# Output of a DFT surrogate for possibly hypothetical materials (not first-principles results)

We ran ML-r2SCAN+rVV10 on Ba2BSbSe5 (Cmc21) (at 300 K) and found that its κph ∥ c is 0.6 W/m·K. We ran ML-r2SCAN+rVV10 on Tl3CrS3 (P21/m) (at 300 K) and found that its κph ∥ c is 0.6 W/m·K. When Ba3ScRhO6 (R-3c) (at 300 K) is calculated with ML-r2SCAN, the κph ∥ c is 9 W/m·K. When CdLu2Te4 (I-4) (at 300 K) is calculated with ML-r2SCAN+rVV10, the κph ∥ c is 1.9 W/m·K. We ran ML-r2SCAN on La11Y5O24 (C2) (at 300 K) and found that its κph ∥ c is 5 W/m·K. We ran ML-r2SCAN on SrNd2ZnS5 (I4/mcm) (at 300 K) and found that its κph ∥ c is 1.1 W/m·K. When MgZnO3 (R3) (at 300 K) is calculated with ML-r2SCAN+U, the κph ∥ c is 9 W/m·K. We ran ML-r2SCAN+U on Zn4Co3W3O16 (P-1) (at 300 K) and found that its κph ∥ c is 3.5 W/m·K. When CsIn5S8 (C2/m) (at 300 K) is calculated with ML-r2SCAN, the κph ∥ c is 0.6 W/m·K. When Bi2In4Te9 (P21/m) (at 300 K) is calculated with ML-r2SCAN+rVV10, the κph ∥ c is 0.33 W/m·K. We ran ML-r2SCAN on BaBiGaO4 (P21/m) (at 300 K) and found that its κph ∥ c is 1.2 W/m·K. We ran ML-r2SCAN+rVV10 on BaSc2Te4 (Cmcm) (at 300 K) and found that its κph ∥ c is 1.1 W/m·K.